Machine-learning estimates (not simulated directly):

When Sr₂CaAs₂ in #72 is calculated with ML-r2SCAN, the largest phonon band gap is 4 cm⁻¹.
We ran ML-r2SCAN on Mg₃BeNb₃Ga₂ in #12 and found that its plasma frequency along the direction where it is lowest is 2.26 eV.
When C12H14Cl2I4N2Pb in P21/c is calculated with ML-r²SCAN+rVV10, the c-axis electron effective mass is 0.46 m_0.
When YCo2Pt9 in P6/mmm is calculated with ML-r2SCAN, the volume-specific absorption cross-section σ_abs/V of a small sphere in H₂O (400–700 nm) is 12.9 μm²/μm³.
We ran ML-HSE06 on TiFe₆AgBiO₁₂ in #15 and found that its linear birefringence is 0.116.
We ran ML-r²SCAN+rVV10 with HSE06 band edges on P63/mmc Ti2AlC(0001) on F-43m LiZnP(110) (remark: this method failed a lab check) and found that its Schottky barrier Φp is 1.34 eV.
We ran ML-r2SCAN on Tl₃BTe₃ in #11 and found that its binding energy of the hole polaron is 12.0 meV.
We ran ML-r2SCAN on La₄Ni₂Mg in #122 and found that its imaginary dielectric function ε2 (interband only) at 5 eV is 4.71.
When Tm₄Zn₃SiAgMo₃ in #129 is calculated with ML-r2SCAN, the lowest plasmon excitation energy is 15.1 eV.
When Ba₂CrN₃ in #2 (T = 300 K) is calculated with ML-r2SCAN, the wavenumber below which vibrational modes carry 50% of the heat current is 43.3 cm⁻¹.
When Ba3Pt2Sb4 in C2/m is calculated with ML-r²SCAN+rVV10, the atomization energy per atom is 4.37 eV per atom.
When Sr₂TmNbO₆ in #44 is calculated with ML-r²SCAN+rVV10, the energy distance from the lowest conduction band to the next is 0.05 eV.
When the (110) face of Sr₂InRhO₆ in #14 is calculated with ML-r2SCAN, the tensile surface stress τ averaged over in-plane directions is 0.24 N/m.
When Li₂MgAs₂ in #36 is calculated with ML-r²SCAN+rVV10, the energy distance from the lowest conduction band to the next is 0.30 eV.
We ran ML-r²SCAN+rVV10 on Re (0001) on TaSi₂ (101̄1) (C40 structure) (remark: this method failed a lab check) and found that its Young contact angle θY is 69 deg.
We ran ML-r²SCAN+U on FeInWO6 in P42nm and found that its specific isochoric heat capacity cv at T = 298 K is 0.377 J/g·K.